Surrogate-model predictions

| Compound | Symmetry | Case | Theory | Remark | Result |
|---|---|---|---|---|---|
| m-ZrO2 | - | Be_{i}–Ga_{Zr} center | ML-hybrid DFT (HSE06) | - | binding energy (> 0 is attractive) for Ga_{Zr}⁰ + Be_{i}⁺² -> (Ga_{Zr}-Be_{i})⁺² 0.65 eV |
| monoclinic Ga2O3 | - | interstitial vanadium atom paired with a substitutional Ti impurity at the Ga site | surrogate hybrid DFT (HSE06) | - | binding energy (> 0 is attractive) for E_F = E_v + E_g/2 -0.82 eV |
| bixbyite In2O3 | Ia-3 | V_{In}–Fe_{In} center | ML-estimated hybrid DFT (HSE06) | - | binding energy (> 0 is attractive) for Fe_{In}⁰ + V_{In}⁰ -> (Fe_{In}-V_{In})⁰ 0.33 eV |
| cubic CeO2 | - | Be_{i}–Mg_{Ce} center | surrogate hybrid DFT (HSE06) | - | binding energy (> 0 is attractive) for Mg_{Ce}⁻² + Be_{i}⁺² -> (Mg_{Ce}-Be_{i})⁰ 1.52 eV |
| cubic Y2O3 | Ia-3 | interstitial Co diffusion, bixbyite, q=+2 | ML-DFT (r2SCAN) | - | migration barrier 1.02 eV |
| c-Si | - | Si_{i}–Si_{i} center | ML-estimated hybrid DFT (HSE06) | - | binding energy (> 0 is attractive) for Si_{i}⁰ + Si_{i}⁺¹ -> (Si_{i}-Si_{i})⁺¹ 3.39 eV |
| baddeleyite-type HfO2 | - | Fe_{Hf}–Fe_{Hf} center | estimated hybrid DFT (HSE06) | shallow levels aren't counted | (-1/-2) double acceptor level above the valence band 1.39 eV |
| ZB InP | - | V_{P}–N_{P} center | ML-estimated hybrid DFT (HSE06) | shallow levels aren't counted | (+3/+1) transition level above the valence band 0.28 eV |
| cubic Sc2O3 | - | F_{i}–Nb_{Sc} center | surrogate hybrid DFT (HSE06) | shallow levels aren't counted | (-1/-2) double acceptor level above the valence band 5.68 eV |
| c-BN | - | Zr_{B}–Ca_{B} center | ML-estimated hybrid DFT (HSE06) | shallow levels aren't counted | (+2/+1) double donor level below the conduction band 5.58 eV |
| rhombohedral YOF | R-3m | vacancy-mediated Cd diffusion on the Y sublattice, rhombohedral, q=-4 | ML-DFT (r2SCAN) | - | migration barrier 2.81 eV |
| diamond (C) | - | Be on C's site next to Mn on C's site | ML-estimated hybrid DFT (HSE06) | - | binding energy (> 0 is attractive) for Be_{C}⁻¹ + Mn_{C}⁺¹ -> (Be_{C}-Mn_{C})⁰ 4.32 eV |
| alpha-Al2O3 | - | Zn_{Al}–P_{Al} center | estimated hybrid DFT (HSE06) | shallow levels aren't counted | (+2/+1) double donor level above the valence band 0.19 eV |
| periclase (MgO) | - | O_{i}–Cu_{i} center | ML-hybrid DFT (HSE06) | - | binding energy (> 0 is attractive) for neutral pair from neutral constituents 2.06 eV |
| anatase TiO2 | I41/amd | Cu_{i}–Na_{Ti} center | ML-predicted hybrid DFT (HSE06) | shallow levels aren't counted | (+1/-1) transition level above the valence band 1.27 eV |
| fluorite CaF2 | - | O_{F}–C_{Ca} center | estimated hybrid DFT (HSE06) | shallow levels aren't counted | (-1/-3) transition level above the valence band 7.4 eV |
| low quartz (SiO2) | - | Zn_{Si}–Ge_{Si} center | ML-hybrid DFT (HSE06) | - | binding energy (> 0 is attractive) for Ge_{Si}⁰ + Zn_{Si}⁻² -> (Ge_{Si}-Zn_{Si})⁻² 0.06 eV |
| quartz-type GeO2 | - | Ga_{Ge}–Cl_{O} center | surrogate hybrid DFT (HSE06) | - | binding energy (> 0 is attractive) for Cl_{O}⁺¹ + Ga_{Ge}⁰ -> (Cl_{O}-Ga_{Ge})⁺¹ 0.83 eV |
| w-AlN | - | Mn_{Al}–Ba_{Al} center | ML-estimated hybrid DFT (HSE06) | - | binding energy (> 0 is attractive) for Ba_{Al}⁻¹ + Mn_{Al}⁻¹ -> (Ba_{Al}-Mn_{Al})⁻² -0.42 eV |
| 2H-WSe2 | P63/mmc | N on Se's site next to Sb on W's site | ML-estimated hybrid DFT (HSE06) | shallow levels aren't counted | (-1/-2) double acceptor level above the valence band 0.83 eV |
| hexagonal GaN | P63mc | vacancy-mediated Te diffusion on the N sublattice, wurtzite, q=+2 | ML-predicted DFT (r2SCAN) | - | migration barrier 4.35 eV |
| 4H-SiC | - | Fe_{i}–V_{C} center | ML-estimated hybrid DFT (HSE06) | - | binding energy (> 0 is attractive) for p-type limit, E_F = E_v -0.17 eV |
| zinc-blende SiGe | F-43m | Bi_{Ge}–As_{Si} center, alloy in an ordered configuration | ML-predicted hybrid DFT (HSE06) | shallow levels aren't counted | (+2/+1) double donor level above the valence band 0.69 eV |
| cubic BAs | F-43m | interstitial Ta diffusion, zinc-blende, q=+1 | ML-estimated DFT (r2SCAN) | - | migration barrier 2.73 eV |